Approximate values from a learned model for possibly hypothetical materials:

monolayer Bi2Se3 on IrO2(110) by ML-r²SCAN+rVV10 with HSE06 band edges (remark: this method failed a lab check) → electron barrier height -0.23 eV
TiO<sub>2</sub> (101) [P4<sub>2</sub>/mnm]/tetragonal CuInSe<sub>2</sub> (110) heterojunction, lattice match 2 by ML-r²SCAN+rVV10 with HSE06 band edges → band offset VBM(TiO<sub>2</sub>) − VBM(CuInSe<sub>2</sub>) -2.22 eV
Na(110) on B-ended MgB2(10−14) (aluminium diboride structure) by ML-r²SCAN+rVV10 (remark: this method failed a lab check) → ideal work of separation 1.17 J/m2
(110) ZnCu<sub>2</sub>GeSe<sub>2</sub>S<sub>2</sub> surface (Fmm2, #42), from the bulk band edges by ML-r2SCAN → E<sub>vac</sub> − E<sub>VBM</sub> 5.38 eV